| crystal | symmetry | theory | strongest infrared line's intensity [km/mol] |
|---|---|---|---|
| La2(MoO4)3 | C2/c, monoclinic | ML-DFT (r2SCAN) | 2955 |
| Ag2AlSbS4 | P1 | ML-r²SCAN+rVV10 and r²SCAN | 488 |
| wurtz-stannite Ag2CdGeS4 | - | ML-DFT (r2SCAN) | 361 |
| RbLi2ScO3 | Pmmn, orthorhombic | ML-DFT (r2SCAN) | 1041 |
| KBa2PaSe5 | Immm, orthorhombic | ML-r²SCAN+rVV10 and r²SCAN | 569 |
| Lu2Sn2O7 | P1 | ML-r²SCAN+U and HSE06 | 1015 |
| Ba2Bi2O2Se3 | C2/m, monoclinic | ML-r²SCAN+rVV10 and r²SCAN | 1649 |
| Th2N2Se | P63/mmc, hexagonal | ML-DFT (r2SCAN) | 5021 |
| Y4MgOSe6 | P63mc | ML-r²SCAN and PBEsol+U | 1504 |
| TbGaO4 | I4122, tetragonal | ML-r²SCAN+U and HSE06 | 1033 |
| Ba2LiO4 | P-31m | ML-r²SCAN+U and HSE06 | 846 |
| LaY2Sc6Bi3Te18 | P21/c, monoclinic | ML-r²SCAN+rVV10 and HSE06 | 1599 |
| gadolinium fluoride sulfate | P21/c, monoclinic | ML-r²SCAN and HSE06 | 978 |
| LiAlTl3GaO8 | C2221, orthorhombic | ML-DFT (r2SCAN) | 1531 |
| SrC2Ga2 | P42mc, tetragonal | ML-r²SCAN+rVV10 and r²SCAN | 2567 |
| Fe6OBr11 | Cm | ML-r²SCAN+U and HSE06 | 682 |
| Ba3HoMg2Al3O11 | P21/c, monoclinic | ML-DFT (r2SCAN) | 1390 |
| MgAu2F8 | P21/c, monoclinic | ML-DFT (r2SCAN) | 480 |
| Ba4Mn6O12Te | I-43m, cubic | ML-DFT (r2SCAN) | 9440 |
| BaCaAl4O8 | Cmce, orthorhombic | ML-DFT (r2SCAN) | 1225 |
| calcium selenogallate | Fddd, orthorhombic | ML-DFT (r2SCAN) | 331 |
| Ag2BeSiS4 | Pmn21 | ML-DFT (r2SCAN) | 863 |
| SrLaSbTe | R3m, rhombohedral | ML-r²SCAN+rVV10 and r²SCAN | 554 |
| LaBiO3(TeO3) | P-1, triclinic | ML-DFT (r2SCAN) | 957 |